Surrogate-model predictions:

Crystal & Space group & Method & E$_{form}$ [eV per atom] \\
\hline
Cl$_{6}$LiMn$_{2}$ & P2$_{1}$/c & ML-r2SCAN+rVV10 & -1.60 \\
CdF$_{7}$TlZr & Cmcm & ML-r2SCAN & -3.22 \\
Fe$_{7}$Li$_{2}$Y$_{3}$ & R-3m & ML-r2SCAN & 0.10 \\
Hf$_{2}$Sc$_{2}$Ta & R-3m & ML-r2SCAN & 0.11 \\